Estimates, from a fitted model

# ML-estimated static dielectric constant; ML-estimated band gap [eV]; ML-estimated energy of formation [eV/atom]; ML-estimated volume per atom [Å³]; ML-estimated modulus of compression [gigapascals]
Zn0.01Cr0.99BrO: 7.5 2.20 -1.7 17.58 27.9
Sr3SmNb3S12: 24 1.72 -1.7 23.0 54
Sc4Ge3O12: 11 5.58 -3.0 12.11 164
Zr2.86N3.23O0.77: 28 2.47 -2.1 11.61 220
potassium magnesium orthovanadate: 7.2 3.56 -2.7 15.10 51
CaSi2B1.88Bi0.12O8 [Pnma]: 7.3 6.05 -3.0 10.75 111
technetium(IV) iodide: 7.0 0.91 -0.24 36.9 13.6
Ba2SrGe2O7: 11 4.97 -2.8 16.77 76
DySiSbO6: 11 4.88 -2.8 11.89 163
K2CdI4: 6.4 3.61 -1.3 42.5 11.1
GdSBrO4: 8 5.55 -2.4 16.76 50.0
NaVMgO4: 8 3.49 -2.6 11.96 83
Ca5ScB3H2O12: 11 5.98 -3.0 11.48 85
K0.95Cs0.05Be2B3O7: 5.2 7.14 -2.8 10.89 47.5
Cd0.93Zn0.07O: 19 2.58 -1.4 12.95 146
La3Te2K3O12 [Ia-3d]: 13 3.94 -2.5 15.63 100
AgI2: 10 1.51 -0.21 34.2 17.3
Sb4I2O5: 18 2.47 -1.2 22.1 26.9
Al0.75In0.25N: 10 3.98 -1.2 11.52 181
LiMg0.85Zn0.15PO4 [Pnma, #62]: 7.3 7.87 -2.8 10.06 97
CaMg5Sb4 [P-3m1, #164]: 20 0.93 -0.64 27.4 38.6
arsenic(V) chloride: 4.6 3.05 -0.59 28.9 7.6
Mn3AlIn6AgO14: 12 2.80 -2.0 12.75 162
CeCTaO6: 19 3.17 -2.9 12.87 108